Estimates, from a fitted model

Columns: ML-estimated coefficient of thermal conductivity [W/(cm K)]; ML-estimated formation enthalpy [eV per atom]; ML-estimated Young's modulus E [GPa]
Y2SrSe4 = 0.018 -2.22 70
Li3GaSe3 = 0.024 -1.22 46
TlHoSe2 = 0.011 -1.51 61
Ca4Ce2GdBi3O13 = 0.015 -2.85 110
AlAs0.29P0.71 = 0.27 -0.76 120
Li0.9Ag0.1InO2 = 0.041 -1.93 140
GeCd2 (Fm-3m) = 0.18 0.01 65
CaCd2Bi2 = 0.013 -0.39 43
CrCa5O8 = 0.031 -2.95 130
Zn2Ge = 0.21 -0.04 90
KSbO2 (Fm-3m) = 0.020 -1.68 40
Cd0.6Hg0.4F2 = 0.018 -2.09 64
Gd5O4(TeO3)2Br3 = 0.016 -2.81 77
Ca5Ga2Sb6 (Pbam) = 0.014 -0.85 62
ErTaSe4 = 0.015 -1.33 56
NaBiSeS = 0.0079 -0.75 56
HfSbRh = 0.10 -1.03 180
RbLi5Te2.9Se0.1 = 0.018 -1.20 36
Ce0.94Pr0.06S1.95 (Fm-3m) = 0.017 -2.16 100
K2.7Rb0.3FeF6 = 0.018 -2.90 42
antimonic sulfide = 0.017 -0.21 31
SmAgSeO (P4/nmm) = 0.016 -2.10 90
Mn2RuS4 = 0.025 -0.77 100
InSiS3 (P-3) = 0.016 -0.77 48